ScRh3 on top of AlGaSb2(110)
functional: ML-r²SCAN
interface energy E_int: -0.23 J/m2

CuAl on top of InAlAs2(110)
functional: ML-r²SCAN
interface energy E_int: 1.03 J/m2

La on top of AlSb(110)
functional: ML-r²SCAN
interface energy E_int: -2.60 J/m2

Nb2AlC on top of AlN(10-10)
functional: ML-r²SCAN
interface energy E_int: 1.85 J/m2

Hf3Rh5 on SiGe(110)
functional: ML-r²SCAN
interface energy E_int: 0.33 J/m2

ZrB12 on top of AlSb(110)
functional: ML-r²SCAN
interface energy E_int: 1.27 J/m2

TiNi on top of InP(110)
functional: ML-r²SCAN
interface energy E_int: -0.33 J/m2

TaPt3 on top of InAlP2(110)
functional: ML-r²SCAN
interface energy E_int: 0.80 J/m2

LaCu2 on top of AlN(10-10)
functional: ML-r²SCAN
interface energy E_int: 1.34 J/m2

YC2 on top of CdTe(001)
functional: ML-r²SCAN
interface energy E_int: -0.50 J/m2

La3Se4 on top of 3C-SiC(100)
functional: ML-r²SCAN
interface energy E_int: 2.00 J/m2

WRh3 on Si(111), with segregated Ge
functional: ML-r²SCAN
interface energy E_int: -0.71 J/m2

ErAu on top of 6H-SiC(000-1)
functional: ML-r²SCAN
interface energy E_int: 1.53 J/m2

MgIr2 on AlP(001)
functional: ML-r²SCAN
interface energy E_int: 0.62 J/m2

CaSi2 on top of CdS(10-10)
functional: ML-r²SCAN
interface energy E_int: -1.54 J/m2

NbB on InGaP2(001)
functional: ML-r²SCAN
interface energy E_int: 1.04 J/m2

PtCoO2 on AlAs(110)
functional: ML-r²SCAN
interface energy E_int: -3.37 J/m2

Pd5In3 on β-Ga2O3(001)
functional: ML-r²SCAN
interface energy E_int: 1.54 J/m2

ScB12 on top of β-Ga2O3(100)
functional: ML-r²SCAN
interface energy E_int: -0.79 J/m2

VNi2 on In2AsP(110)
functional: ML-r²SCAN
interface energy E_int: 0.67 J/m2

LaZn on top of ZnO(000-1)
functional: ML-r²SCAN
interface energy E_int: -3.80 J/m2

HfRh3 on CdS(0001)
functional: ML-r²SCAN
interface energy E_int: 0.25 J/m2

OsB2 on InAs(001)
functional: ML-r²SCAN
interface energy E_int: 1.70 J/m2

NbB on top of ZnTe(001)
functional: ML-r²SCAN
interface energy E_int: 1.70 J/m2